Surrogate-model predictions

ML-r2SCAN+rVV10 run on Cmcm NbB(010) on R-3m Ti8C5(0001) finished: W_sep = 5.1 J/m²
ML-r2SCAN+rVV10 run on R-3m CsICl2(01-12) on P212121 BaSiO3(001) finished: W_sep = 0.3 J/m²
ML-r2SCAN+rVV10 run on CuZn(110) on Si2N2O(110) (sinoite structure) (remark: this method failed its lab check) finished: W_sep = 1.7 J/m²
ML-r2SCAN+rVV10 run on P63/mcm Zr5Ge3(10-10) on I41/a BaWO4(001) (remark: this method failed a lab check: work of separation) finished: W_sep = 1.4 J/m²
ML-r2SCAN+rVV10 run on I4/mcm Ir3Si(101) on C2/m In2Si2O7(110) (remark: this method failed a lab check: work of separation) finished: W_sep = 1.6 J/m²
ML-r2SCAN+rVV10 run on P21/c Sr2B2O5(001) on P4/nmm NdOBr(001) finished: W_sep = 0.3 J/m²
ML-r2SCAN+rVV10 run on P213 CoSi(100) on P4/mmm BaNb7O9(001) finished: W_sep = 1.7 J/m²
ML-r2SCAN+rVV10 run on cubic BaZrO₃ (100)/hexagonal CdS (101̄0) interface finished: W_sep = 0.7 J/m²